All values below are estimates from a machine-learned model of what the named method would give, not calculations or measurements. Some random noise has been added.

Within estimated HSE06, the defect-pair binding energy for a complex of Nb on the Ge sublattice and the Zn_Ge substitutional defect at nearest-neighbour separation in germanium (remark: all defects neutral) comes to 0.94 eV.
Result for the nearest-neighbour pair of a single Mo atom replacing Si and an extra Li atom between lattice sites in silicon, estimated HSE06 level, neutral binding energy (referenced to the two isolated neutral defects, positive if pairing is favoured): 1.1 eV.
Density functional theory with estimated HSE06 puts the interstitial-to-cluster binding energy for the defect in Si made by adding the Sc interstitial to a cluster of three Sb substituted next to a vacancy (remark: all defects neutral) at about 2.1 eV.
In the estimated HSE06 description of the complex formed when the Ag interstitial joins a complex of one vacancy and four Ga on adjoining lattice sites in Si (Fd-3m) (remark: all defects neutral), the interstitial-to-cluster binding energy is about 3.4 eV.
If estimated HSE06 is used for Si (Fd-3m) with the Mn interstitial sitting right next to the Li_Si substitutional defect, the resulting binding energy (drop in energy from two distant neutral defects to one neutral pair) is 2.87 eV.
With the estimated HSE06 functional, the attachment energy (one extra neutral interstitial joining a neutral cluster, positive if bound) for a vacancy whose nearest neighbours include one S in Ge (Fd-3m) after capturing one Zn atom in an interstitial position works out to 4.0 eV.
Modelling F at an interstitial site and Fe on the Ge sublattice on neighbouring sites in Ge with estimated HSE06, one finds that the defect-pair binding energy (all species neutral, positive for attraction) is 1.3 eV.
